| Crystal | Space group | Case | Functional | Remark | Result |
|---|---|---|---|---|---|
| BaBe6Al2SiP8 | Cc | temperature: 300 | ML-r²SCAN+rVV10 | - | mean lattice thermal conductivity with one isotope of each element at 300 K by the Boltzmann equation in r2SCAN 10.8 W/(m K) |
| amorphous Se89Ba11 oxide | - | - | ML-r²SCAN+rVV10 | a learned potential made the glass | density 4.30 g/cm³ |